Task: estimate the ML-HSE06 hybrid DFT result for C on P's site in MgSiP2 (I-42d) (remark: further charges may be stable).
Answer: acceptor ionization energy (0/-) 0.33 eV

Task: estimate the ML-r2SCAN meta-GGA result for a (021)-oriented Pd5Si2 surface (Cccm).
Answer: work function Φ 4.66 eV

Task: estimate the ML-r²SCAN+rVV10 result for amorphous In72Ta28 oxide (remark: a learned potential made the glass).
Answer: Young's modulus E 104 GPa

Q: What does ML-r²SCAN with HSE06 band edges give for Mg replacing Cu (Mg_Cu) in Cu2ZnSnSeS3 (P1) (remark: further charges may be stable)?
A: The transition level ε(+/0) measured from the VBM is 1.13 eV.